Si4H6ErFO6 (space group C2/m), (001)-oriented surface, from the bulk band edges by ML-r2SCAN+rVV10 (remark: 4f levels left out) → ionization potential 7.7 eV
MgWO4 (magnesium tungsten oxide) (space group I41/amd), (101)-oriented surface, from the bulk band edges by ML-DFT-HSE06 → ionization potential 8.2 eV
CrP3O9 (chromium(III) metaphosphate) (space group P21/c), (010)-oriented surface, from the bulk band edges by ML-DFT-HSE06 → ionization potential 9.5 eV
CaAl2O4 (calcium monoaluminate) (space group Ama2), (010)-oriented surface, from the bulk band edges by ML-DFT-r2SCAN → ionization potential 6.7 eV